Estimates only: a machine-learned model predicted what each named method would give, and no value below is a calculation or measurement. Some random noise has been added.

The surrogate HSE06 prediction for the binding energy E_b (neutral defects, isolated defects minus complex) of Cu in an interstitial position next to Ru in an interstitial position in ZnTe (F-43m) is about 0.70 eV.
This section concerns a bromine–lithium defect pair (BrSi–LiGe) in zinc-blende SiGe (F-43m, ordered alloy), whose binding energy (positive if they attract) (between neutral defects) in surrogate HSE06 is 3.5 eV.
Result for a single Hf interstitial at the interface of Si(001) with an overlayer of a-TaYO4 (remark: an idealized interface; a learned potential made the glass), surrogate r²SCAN level, dopant segregation energy: about -1.58 eV.
Within the surrogate r²SCAN approximation, the energy of segregation (dopant at the optimal interface site minus dopant in the semiconductor) for Al on the Si sublattice at an interface site in the Eu (bcc)/Si(001) stack (remark: an idealized interface) takes the value -0.9 eV.
Question: For an interstitial Ru atom at the boundary between Si(111) and a film of Zr (remark: an idealized interface), what is the segregation energy in surrogate r²SCAN? Answer: -2.98 eV.
Evaluating the binding energy for neutral pair from neutral constituents (isolated defects minus complex) for the Re–B complex (Re_Si–Bᵢ) in diamond cubic silicon with surrogate HSE06 gives 2.9 eV.
With exchange and correlation described by surrogate HSE06, the binding energy (positive if they attract) (between neutral defects) for a pair made of a Ni interstitial defect and a Sc interstitial defect in wurtzite aluminum nitride (P6₃mc) is 2.5 eV.
